trigonal CrIClO2 (P3m1, No. 156) by ML-r2SCAN meta-GGA -> effective mass (holes) 1.45 m0
triclinic Rb3Na3Sr4Np2S12 (P-1, No. 2) by ML-r2SCAN+rVV10 -> effective mass (holes) 9.9 m0
BaCo2GeO6 (P-1) by ML-r2SCAN+U -> effective mass (holes) 5.6 m0
Ba4Sc2TaS9 (P321) by ML-r2SCAN meta-GGA -> effective mass (holes) 3.9 m0
Rb2H7P3O9 (P-1) by ML-r2SCAN meta-GGA -> effective mass (holes) 16.8 m0
monoclinic O14H10IN3Pd (C2/c, No. 15) by ML-r2SCAN+rVV10 -> effective mass (holes) 20.7 m0
triclinic Ga8H17NSSi (P-1, No. 2) by ML-r2SCAN+rVV10 -> effective mass (holes) 3.4 m0
monoclinic NiMgV4O12 (C2, No. 5) by ML-r2SCAN+U -> effective mass (holes) 8.7 m0
Ba2CaCrN4 (Pmmn) by ML-r2SCAN meta-GGA -> effective mass (holes) 1.54 m0
monoclinic C4H5LiO6 (P21, No. 4) by ML-r2SCAN+rVV10 -> effective mass (holes) 8.0 m0
trigonal BiInMoO6 (P-31c, No. 163) by ML-r2SCAN meta-GGA -> effective mass (holes) 0.55 m0
hexagonal Eu2ICl3 (P63mc, No. 186) by ML-r2SCAN+rVV10 -> effective mass (holes) 31.2 m0